Task: estimate the ML-r²SCAN on a learned potential's paths result for O vacancy hopping in cubic molybdenum trioxide (space group I$\bar{4}$3m) (ion charge: 3, path: the easiest).
Answer: migration energy ΔE$_m$ 0.73 eV

Q: What does ML-r²SCAN on a learned potential's paths give for N migration by the vacancy mechanism in AlMg3N4 (space group Pm-3m) (path: the easiest)?
A: The migration energy ΔE$_m$ is 1.41 eV.

Task: estimate the ML-HSE06 on a learned potential's paths result for Hf$_{i}$ diffusion in triclinic Hf$_{15}$IO$_{32}$ (space group P1) (ion charge: 1, path: the easiest).
Answer: migration energy ΔE$_m$ 2.39 eV

Q: What does ML-HSE06 on a learned potential's paths give for O migration by the vacancy mechanism in MgAl2O4 (space group Fd-3m) (charge: -2, path: the easiest)?
A: The migration energy ΔE$_m$ is 1.04 eV.

Task: estimate the ML-HSE06 on a learned potential's paths result for Mg$_{i}$ diffusion in monoclinic C$_7$H$_5$MgNO$_5$ (space group P2$_1$/c) (ion charge: 4, path: the easiest).
Answer: migration energy ΔE$_m$ 0.97 eV

Q: What does ML-r²SCAN on a learned potential's paths give for Ag vacancy hopping in tetragonal Ba$_2$Ag$_2$NiO$_2$S$_2$ (space group I4/mmm) (ion charge: 1, path: the easiest)?
A: The migration energy ΔE$_m$ is 0.14 eV.

Task: estimate the ML-r²SCAN on a learned potential's paths result for vanadium vacancy hopping in triclinic CuV$_2$O$_5$ (space group P$\bar{1}$) (ion charge: 3, path: the easiest).
Answer: migration energy ΔE$_m$ 1.37 eV

Task: estimate the ML-HSE06 on a learned potential's paths result for O vacancy hopping in orthorhombic CaDy$_2$O$_4$ (space group Cmcm) (ion charge: -2, path: the easiest).
Answer: migration energy ΔE$_m$ 0.94 eV

Q: What does ML-r²SCAN on a learned potential's paths give for Ga vacancy hopping in orthorhombic Sr$_2$Ga$_3$ (space group Immm) (path: the easiest)?
A: The migration energy ΔE$_m$ is 0.83 eV.

Task: estimate the ML-r²SCAN+rVV10 on a learned potential's paths result for Se migration by the interstitial mechanism in BiSb2AsSe6 (space group Pm) (path: the easiest).
Answer: migration energy ΔE$_m$ 0.40 eV

Task: estimate the ML-HSE06 on a learned potential's paths result for Sc migration by the vacancy mechanism in Sc2O3 (space group R-3c) (charge: 3, path: the easiest).
Answer: migration energy ΔE$_m$ 2.24 eV

Q: What does ML-r²SCAN on a learned potential's paths give for Cu vacancy hopping in orthorhombic Cu$_2$AuSi (space group Pnma) (path: the easiest)?
A: The migration energy ΔE$_m$ is 0.54 eV.